# Learned estimates of DFT results for real and hypothetical materials

We ran ML-r2SCAN+rVV10 on C8H8N2S2 [P21/c] and found that its electron effective mass m* is 3.8 mₑ.
We ran ML-r2SCAN with HSE06 band edges on Au5Sn deposited on 3C-SiC(100) (remark: this method failed a lab check) and found that its n-type SBH is 0.33 eV.
We ran ML-r2SCAN+rVV10 on I41/amd YPO4(100) on P4/nmm CaHBr(001) (remark: this method failed a lab check) and found that its work of separation W_sep is 0.36 J/m^2.
When the (110) surface of Na2TlTaO4 [I-42m] (from the bulk band edges) is calculated with ML-DFT (r2SCAN), the ionization potential (IP) is 5.26 eV.
When (Ac,Ta)Ox-inserted amorphous SiO2/HfO2 (inserted cations: 50% Ac, 50% Ta) is calculated with ML-DFT (r2SCAN) (remark: a learned potential made the glass; this method failed a lab check; the HfO2 is largely crystalline), the shift in threshold voltage is -0.376 V.
When Cs3Pu3S4I4 [Fm-3m] is calculated with ML-r2SCAN and r2SCAN+rVV10, the static relative permittivity is 9.7.
We ran ML-DFT (r2SCAN) on the (100) surface plane of LiB3O5 [Pna2_1] and found that its ionization potential (IP) is 7.35 eV.
We ran ML-hybrid DFT (HSE06) on Ag2PbCl4 [C2/m] and found that its predicted band gap is 3.63 eV.
When a film of Te2SO7(010) on trigonal Si3N4(10-10), fit 2 is calculated with ML-r2SCAN+rVV10 (remark: this method failed a lab check), the work of separation W_sep is 0.91 J/m^2.
We ran ML-hybrid DFT (HSE06) on amorphous Se-Ge-Ga (37 at.% Ge and 11 at.% Ga, balance Se) (remark: a learned potential made the glass) and found that its predicted band gap excluding tail states is 1.98 eV.
We ran ML-r2SCAN+rVV10 on NbN(100)/1L SnS and found that its energy per unit area to separate the interface into unrelaxed slabs is 1.60 J/m^2.
When CrNb2S6 [C2/m] is calculated with ML-r2SCAN+rVV10, the shear modulus μ is 22.8 GPa.
When BiInS2 [P-3m1] is calculated with ML-r2SCAN+rVV10, the bulk modulus B is 40.2 GPa.
When UO(SO4) [C2/c] is calculated with ML-DFT (r2SCAN), the electron effective mass m* is 8.9 mₑ.
We ran ML-HSE06 + spin-orbit coupling on the GaAs/In0.375Al0.5625Ga0.0625As heterojunction, pseudomorphic on InP(001) (remark: this method failed a lab check) and found that its conduction band offset ΔEc (positive if lower in GaAs) is 0.36 eV.
We ran ML-DFT (r2SCAN) on Zr7TiO16 [P-1] (temperature: 300 K) and found that its lattice thermal conductivity κl in the absence of isotopic disorder is 5.4 W m⁻¹ K⁻¹.
We ran ML-r2SCAN+rVV10 with HSE06 band edges on Immm RbO(011) on P4/nmm WO3(001) and found that its valence band offset ΔEv (positive if lower in WO3) is 1.40 eV.
We ran ML-r2SCAN+rVV10 with HSE06 band edges on the point defect Li(Sn) in LiAlSnSe4 [I-4] (remark: further charges may be stable) and found that its acceptor ionization energy (−/0) is 1.12 eV.
When Hf5Ga3 deposited on CdZnTe2(001) is calculated with ML-r2SCAN with HSE06 band edges (remark: this method failed a lab check), the n-type SBH is 0.72 eV.
When a film of Zr5Te6(10-11) on monoclinic Ga2O3(100) is calculated with ML-r2SCAN+rVV10 (remark: this method failed a lab check), the work of separation W_sep is 0.53 J/m^2.
We ran ML-DFT (r2SCAN) on FeBe on amorphous Al2O3 (remark: a learned potential made the glass) and found that its work per unit area to separate the interface without relaxation is 2.43 J/m^2.
We ran ML-DFT (r2SCAN) on Rb2CuFe(CO)6 [I4/mmm] and found that its mh* is 5.5 mₑ.
When La2Ti2Al3Cu [Imma] is calculated with ML-DFT (r2SCAN), the bulk modulus B is 74 GPa.
When SbSiTe4 [P-1] is calculated with ML-r2SCAN and r2SCAN+rVV10, the static relative permittivity is 26.9.